Approximate values: calculated results with some random noise added.

With the approximate r2SCAN+rVV10 with HSE06 band edges functional, the electron injection barrier for Fm-3m NbN(100) on Fm-3m PbSe(100) (remark: this method failed a lab check: a barrier's change between two metals on one substrate) works out to about -1.20 eV.
Method: approximate r²SCAN; property: energy barrier for three-dimensional migration; structure: vacancy-mediated Ca diffusion on the Zn sublattice in zinc-blende TeZn (F-43m, q=-2); value: 1.42 eV.
[approximate r2SCAN (VASP, relaxed)] The segregation energy with respect to a bulk site for Ga for Si in the film (site 7, with 4 Ti, 2 Ge and 2 Si as neighbours) at a contact of amorphous Ti0.33(Si,Ge)0.67 on Si0.5Ge0.5, sample 4 is about -0.59 eV.
For Zn migration by the vacancy mechanism in CdTe (F-43m, zinc-blende, on Cd's site, paired with a vacancy of Cd, charge -2), approximate HSE06 gives the peak energy of the highest guest-atom jump as 1.66 eV.
The approximate r2SCAN (VASP, on a learned potential's structure, cutoff ev: 450, mesh ang: 32) prediction for the segregation energy normalized by the number of defects of a Σ9(221) grain boundary in Cu with C in hole 1 and O for its roomy atom is -0.88 eV.
For Cu on Ga's site next to In on Ga's site in zinc-blende GaAs (F-43m), approximate r²SCAN gives the lowest energy found at a separation of 5.67 Å relative to the nearest-neighbor pair (charge state -2) as about -0.06 eV.
This section concerns the B_Si-Sn_Si associate in α-quartz O₂Si (P3₂21) (remark: the host may rearrange around B_Si–Sn_Si(+1)), whose pair binding energy (positive = bound) for B_Si⁺¹ + Sn_Si⁰ → (B_Si–Sn_Si)⁺¹ in approximate r²SCAN is about 0.2 eV.
Approximate HSE06 | S on Si's site next to Se on Si's site in diamond cubic Si (Fd-3m) | pair binding energy (positive = bound) for S_Si⁺¹ + Se_Si⁺¹ → (S_Si–Se_Si)⁺² | 2.7 eV
Evaluating the separation work for the Ta₂B(101)–TiAl(101) interface with approximate r2SCAN+rVV10 gives 4.00 J/m^2.
For the metastable (+1/0) thermodynamic transition level below the conduction band edge of Mg on Ga's site next to S on O's site in β-Ga2O3 (C2/m), approximate HSE06 yields 1.97 eV.
[approximate r2SCAN (VASP, relaxed)] The segregation energy with respect to a bulk site for sample 4 of silicon contacted by amorphous Ni₀.₅₀Si₀.₅₀ with the Si atom at site 4 of plane 1 (adjacent to 2 Ni and 2 Si) replaced by B is about 0.62 eV.
The approximate r2SCAN+rVV10 result for the ideal work of separation (W_sep) of a film of RuAl(111) [Pm-3m] on TaGe₂(0001) [P6₂22] is 4.57 J/m^2.
The approximate r²SCAN result for the metastable (-3/-4) thermodynamic transition level above the valence band edge of the W_Hf-Y_Hf associate in hafnium zirconium oxide HfZrO₄ (Pc, ordered alloy structure) (remark: some electrons of W_Hf–Y_Hf(-4) may be the host's own) is about 3.99 eV.
For the energy barrier for migration along [0 0 1] of B interstitial migration in ordered ferroelectric HfO₄Zr (Pc, q=-1), approximate r²SCAN yields about 1.15 eV.
The peak energy of the highest guest-atom jump obtained with approximate r²SCAN for vacancy-mediated Ga diffusion on the Al sublattice in zinc-blende AlAs (F-43m, q=-3) is about 1.75 eV.
With the approximate r2SCAN+rVV10 with HSE06 band edges functional, the barrier height for electrons going from MgTi₂O₅ to CdCl₂ for R-3m CdCl2(0001) on Cmcm MgTi2O5(001) works out to -0.6 eV.
